At the ML-r2SCAN level, the dilute limit of Mn doping in fcc rhodium shows a heat of solution from its element of -0.84 eV.

According to ML-r2SCAN, the dilute limit of Ti doping in arsenic (As) (P63/mmc, #194) has a heat of solution from its element of -0.43 eV.

According to ML-r2SCAN, a dilute Co solute in W (Pm-3n) has a heat of solution from its element of 0.76 eV.

According to ML-r2SCAN+rVV10, a dilute substitutional fluorine impurity in carbon (C) (P63/mmc, #194) has a heat of solution from its element of 4.60 eV.

According to ML-r2SCAN, the dilute limit of Ta doping in bcc niobium has a heat of solution from its element of -0.01 eV.

At the ML-r2SCAN level, a dilute Sb solute in Pd (Fm-3m) shows a heat of solution from its element of -1.73 eV.

According to ML-r2SCAN, the dilute limit of Ba doping in silver (Ag) (P63/mmc, #194) has a heat of solution from its element of 0.87 eV.

At the ML-r2SCAN level, the dilute limit of Ga doping in tin (Sn) (I41/amd, #141) shows a heat of solution from its element of 0.26 eV.

According to ML-r2SCAN, the dilute limit of W doping in fcc gold has a heat of solution from its element of 2.44 eV.

At the ML-r2SCAN level, the dilute limit of Sn doping in face-centered cubic zinc shows a heat of solution from its element of 0.84 eV.

According to ML-r2SCAN, the dilute limit of W doping in gamma-nickel has a heat of solution from its element of -0.06 eV.

According to ML-r2SCAN, the dilute limit of Sr doping in lanthanum (La) (P63/mmc, #194) has a heat of solution from its element of 0.42 eV.

According to ML-r2SCAN, the dilute limit of Sc doping in bcc molybdenum has a heat of solution from its element of -0.13 eV.

At the ML-r2SCAN level, the dilute limit of Sc doping in aluminum (Al) (Fm-3m, #225) shows a heat of solution from its element of -1.22 eV.

At the ML-r2SCAN level, the dilute limit of Sb doping in iron (Fe) (Fm-3m, #225) shows a heat of solution from its element of 0.71 eV.

At the ML-r2SCAN level, the dilute limit of Y doping in bct indium shows a heat of solution from its element of -1.50 eV.

At the ML-r2SCAN level, the dilute limit of La doping in copper (Cu) (P63/mmc, #194) shows a heat of solution from its element of 2.04 eV.

According to ML-r2SCAN, the dilute limit of Nb doping in iridium (Ir) (Fm-3m, #225) has a heat of solution from its element of -2.17 eV.

According to ML-r2SCAN+rVV10, the dilute limit of Ti doping in phosphorus (P) (Cmce, #64) has a heat of solution from its element of -0.66 eV.

At the ML-r2SCAN level, the dilute limit of Au doping in titanium (Ti) (P63/mmc, #194) shows a heat of solution from its element of -0.86 eV.

At the ML-r2SCAN level, the dilute limit of Y doping in fcc platinum shows a heat of solution from its element of -3.85 eV.

According to ML-r2SCAN, the dilute limit of Sn doping in bismuth (Bi) (I4/mmm, #139) has a heat of solution from its element of 0.21 eV.